Approximate values: calculated results with some random noise added.

Entry for a substitutional Mg impurity at the Ga site complexed with a substitutional Si impurity at the As site in AsGa: approximate HSE06 hybrid DFT binding energy Eb (energy cost of separating the pair) for neutral pair from neutral constituents = -0.1 eV.
Next is interstitial Ge diffusion in hexagonal BN (No. 194, +2 charge state), where approximate HSE06 hybrid DFT puts the barrier to migration along the (0 0 1) plane at 0.53 eV.
The value we adopt for the approximate r2SCAN (VASP, relaxed) segregation energy E_seg from the bulk of substitutional Se on Si site 11 (7 Ti and 2 Si neighbors) in the film of the amorphous Ti0.50Si0.50/Si contact (sample 28) is about -0.94 eV.
Note on osmium in molybdenum at 400 K: free energy change per solute atom on segregation from the bulk to grain boundaries with approximate r2SCAN meta-GGA is -1.0 eV.
Based on approximate HSE06 hybrid DFT, the binding energy Eb (energy cost of separating the pair) for neutral pair from neutral constituents for an oxygen–silicon divacancy in sinoite (N2OSi2) (remark: v_Si can rearrange into a lower defect) is estimated at about 3.02 eV.
For C replacing Ge or Si at the interface between Si0.75Ge0.25 and the Si(110) substrate (at a coverage of 1.19 × 10¹⁴ atoms cm⁻²) (remark: the alloy is an ordered stand-in), the energy difference ΔE (Ge site in the bulk-like region of Si0.75Ge0.25 minus main interfacial site) expected from approximate r2SCAN meta-GGA is about 0.0 eV.
For interstitial Pd diffusion in cuprite Cu2O (No. 224, neutral), the migration energy (Em) for three-dimensional transport expected from approximate r2SCAN meta-GGA is about 0.5 eV.
As for a substitutional Al impurity at the Ga site complexed with the Li interstitial in GaN, the binding energy Eb (energy cost of separating the pair) for Fermi energy at the conduction band edge with approximate HSE06 hybrid DFT comes out at -0.20 eV.
Result for zinc substituted for germanium or silicon at the interface of Ge grown on Si(110) (at a coverage of 0.8 × 10¹⁴ atoms cm⁻²), approximate r2SCAN meta-GGA level, ΔE_seg (bulk Si → interface): -0.8 eV.
Using approximate r2SCAN meta-GGA, we find that the solute energy within Al0.25Ga0.75As referenced to that within GaAs for B incorporated on Al or Ga sites at the Al0.25Ga0.75As/GaAs(001) heterojunction interface (at a coverage of 1.56 × 10¹⁴ atoms cm⁻²) is 0.0 eV.
For the interface of In0.0625Ga0.9375As0.8125Sb0.1875 with AlAs1−xSbx (x = 0.1875) (substrate: AlAs0.8125Sb0.1875(110)), we find the approximate HSE06 + spin-orbit coupling VBO (first layer − the second layer) to be about 0.51 eV.
